Compound; Method; Remark; Interface separation energy [J/m2]
WSi2 (001)/Na2S (111) stack; ML-r2SCAN+rVV10; this method failed a lab check; 0.46
TlBr (110)/Nb3Al2C (100) stack; ML-r2SCAN+rVV10; this method failed a lab check; 1.32
SiSe2 (100)/HfGeO4 (112) stack; ML-r2SCAN+rVV10; this method failed a lab check; 0.37
CaO2 (001)/ZnGeAs2 (110) stack; ML-r2SCAN+rVV10; this method failed a lab check; 0.73
V2AlC (0001)/Gd2BiO2 (101) stack; ML-r2SCAN+rVV10; this method failed a lab check; 2.36
TlBiS2 (01-12)/BeTe (100) stack, lattice match 2; ML-r2SCAN+rVV10; this method failed a lab check; 0.81
F-43m Li2AgSb(110) on F-43m VFeSb(100); ML-r2SCAN+rVV10; this method failed a lab check; 1.81
MgSe (100)/BaS (100) stack; ML-r2SCAN+rVV10; this method failed a lab check; 0.48
β-W (100)/Pd4S (001) stack; ML-r2SCAN+rVV10; this method failed a lab check; 5.37
Ba2In2O5 (100)/HfO2 (001) (Pbca) stack; ML-r2SCAN+rVV10; this method failed a lab check; 2.14
Pm-3m ScPt(110) on Cmc21 SrBi2Ta2O9(100); ML-r2SCAN+rVV10; this method failed a lab check; 2.75
Cu3Au (100)/PaAs (100) stack; ML-r2SCAN+rVV10; this method failed a lab check; 2.46
SiTe2 (0001)/Cu3Au (110) stack, lattice match 2; ML-r2SCAN+rVV10; this method failed a lab check; 1.57
Fm-3m Cs2TeCl6(100) on Pa-3 MgTe2(100); ML-r2SCAN+rVV10; this method failed a lab check; 0.18
C2/c LiTa3O8(010) on Pnma GdGaO3(001); ML-r2SCAN+rVV10; this method failed a lab check; 2.20
R-3c NdAlO3(0001) on P3121 GaPO4(0001); ML-r2SCAN+rVV10; this method failed a lab check; 2.56
P4/nmm LaCuOS(001) on F-43m AlP(100); ML-r2SCAN+rVV10; this method failed a lab check; 1.88
SmRh (110)/monoclinic HfZrO4 (001) [ferroelectric hafnia (100)] stack; ML-r2SCAN+rVV10; this method failed a lab check; 2.04
ZrS3 (001)/CuBr (110) stack; ML-r2SCAN+rVV10; this method failed a lab check; 0.22
Sr3SnO (110)/CaMoO4 (101) stack; ML-r2SCAN+rVV10; this method failed a lab check; 1.24
AgAlSe2 (101)/Pd (100) stack, lattice match 4; ML-r2SCAN+rVV10; this method failed a lab check; 2.06
BaSiN2 (010)/MnBi (10-11) stack; ML-r2SCAN+rVV10; this method failed a lab check; 0.88
Ir (111)/AgTcO4 (001) stack; ML-r2SCAN+rVV10; this method failed a lab check; 1.45
Te (10-10)/PrOBr (001) stack; ML-r2SCAN+rVV10; this method failed a lab check; 0.21